A fitted model's guesses for possibly hypothetical materials.

two-layer CdIn2Se4 slab
functional: ML-r²SCAN+rVV10
remark: this method failed a lab check
interfacial work of separation: 0.31 J/m^2

ScAl2F9 (P-1)
functional: ML-r2SCAN
effective mass of electrons: 18 m_e

InLu on top of amorphous HfO2
functional: ML-r2SCAN
remark: a learned potential made the glass; this method failed a lab check
effective work function: 3.3 eV

Sr2La2CuTi3O12 (P4/mmm)
functional: ML-r2SCAN
effective mass of electrons: 1.1 m_e

Rh(111) on top of NbC(001) (rock salt structure)
functional: ML-r²SCAN+rVV10
remark: this method failed a lab check
ideal work of separation (W_sep): 3.7 J/m^2

TiAl(101) on top of B-ended MoB2(0001) (rhombohedral MoB2 structure)
functional: ML-r²SCAN+rVV10
remark: this method failed a lab check
ideal work of separation (W_sep): 4.6 J/m^2

cubic ZrRu(100) contact on trigonal ThCu2P2(0001)
functional: ML-r²SCAN+rVV10 with HSE06 band edges
remark: this method failed a lab check
Φ_Bn: -0.1 eV

AuCd on top of amorphous HfO2
functional: ML-r2SCAN
remark: a learned potential made the glass
work of separation with slabs frozen at the interface geometry: 0.7 J/m^2